Estimates, from a fitted model

# ML-estimated formation enthalpy [eV/at.]; ML-estimated linear thermal expansion coefficient [ppm/K]
Na2BrO2F3: -1.6 38.6
Sr0.3Fe0.7O: -2.0 11.9
Na15Cr3B2N13: -0.50 22.5
In2Au11: -0.07 18.0
BeFe2O4: -2.1 8.3
cubic Co15Ir2S15 (Pm-3m): -0.50 10.4
orthorhombic H6Ga (Cmcm): 0.15 34.1
F6SiSr: -3.8 20.8
HfC2: -0.48 7.3
MgGe2Cu: -0.13 17.0
TaNb5: -0.04 7.3
Cs2PbF6: -2.6 32.6
HoPt: -1.2 12.1
Cd3N2: 0.25 14.0
LiRu: 0.04 15.9
Rb3Eu2I3Cl12: -1.7 31.4
ErOF: -4.2 12.6
Te13Ca: -0.17 20.5
Lu4Zr3O12: -3.9 8.7
SnPt2: -0.45 10.3
Fe2OsS4: -0.50 14.7
P63/mmc NbAl1.74Cu0.26: -0.42 10.1
AgZrSN: -1.2 10.3
rhombohedral RbYO2 (R-3m): -3.0 12.9